Estimates from a network trained on simulations for materials that may not exist.

[ML-r2SCAN meta-GGA] BeLa3Ca3Si3O19 in P2/m: κL (avg., isotopically pure, 300 K, r2SCAN-BTE) = 1.93 W/m-K
[ML-r²SCAN+rVV10 with HSE06 band edges] Ru(0001) on Mg-ended KMgF3(001) (cubic perovskite structure): Schottky barrier Φn = 4.68 eV
[ML-r²SCAN+rVV10] amorphous N45Si43Al12 oxynitride with 50% N (remark: a learned potential made the glass): Young's modulus = 168 GPa
[ML-r²SCAN+rVV10] lithium calcium germanate in I-42m: bulk modulus = 101 GPa